Task: estimate the ML-r²SCAN result for Ba₂Se₃ (space group C2/m).
Answer: optical permittivity ε_opt 5.68

Task: estimate the ML-r2SCAN and HSE06 result for Ag₂GeS₃ (space group P2₁/c).
Answer: optical permittivity ε_opt 5.97

Task: estimate the ML-r2SCAN+rVV10 result for the (01-12) surface of AsTeSe₃ (space group R-3).
Answer: ionization potential (IP) 5.05 eV

Q: What does ML-HSE06 with spin–orbit coupling give for the junction between In₀.₂₅Al₀.₇₅As₀.₆₈₇₅Sb₀.₃₁₂₅ and In₀.₃₇₅Al₀.₅₆₂₅Ga₀.₀₆₂₅As₀.₉₃₇₅P₀.₀₆₂₅, (001) orientation, at the in-plane lattice constant of InP (remark: this method failed a lab check)?
A: The VBM of the first layer relative to the second layer is 0.29 eV.

Task: estimate the ML-r²SCAN result for a neutral Sb vacancy in Sr3Cu4Sb4PtSe12 (space group P212121) (Sb-rich).
Answer: E_form 1.52 eV

Q: What does ML-r2SCAN+rVV10 give for BaZnSbF (space group P4/nmm)?
A: The estimated band gap is 0.00 eV.

Q: What does ML-r²SCAN give for Cr3Rh (space group Pm-3n)?
A: The plasma frequency is 2.31 eV.

Task: estimate the ML-r²SCAN result for amorphous Al₀.₇₉Ta₀.₁₄Sc₀.₀₇O₁.₆₄ (remark: a learned potential made the glass).
Answer: static dielectric constant 10.8

Task: estimate the ML-r²SCAN result for V₂PdSi (space group P6₃/mmc).
Answer: heat of formation -0.43 eV per atom

Q: What does ML-r2SCAN+rVV10 give for the Zr(0001)/1L-MoTe₂ junction?
A: The unrelaxed work of adhesion is 1.67 J/m².

Task: estimate the ML model of the study of adsorption in HSE06 (starting from r2SCAN's structures) result for the (312) surface of Th₅Ag₂Bi (space group I4/mcm).
Answer: E_ads(S) from HSE06 -3.62 eV

Q: What does an ML model of the study of adsorption in HSE06+D4 (starting from r2SCAN+rVV10's structures) give for the (001) surface of BaAu3GaS4 (space group P4/nmm)?
A: The S* adsorption energy ΔE_ads (hybrid DFT, HSE06+D4) is 0.55 eV.

Task: estimate the ML-r²SCAN result for Pd₃Pt (space group I4/mmm).
Answer: average linear thermal expansion coefficient at 300 K 11.3 10⁻⁶/K

Task: estimate the ML-r2SCAN+rVV10 result for C₈H₁₂N₆O₃ (space group P-1).
Answer: electron band mass 6.6 mₑ

Task: estimate the ML-r²SCAN result for Ga7Fe2Co4Cu2Ni3 (space group Amm2).
Answer: heat of formation -0.16 eV per atom

Task: estimate the ML-r2SCAN+rVV10 result for amorphous Ge₀.₀₆Si₀.₀₈Te₀.₃₈Se₀.₄₈ (remark: a learned potential made the glass).
Answer: dens. 4.66 g cm⁻³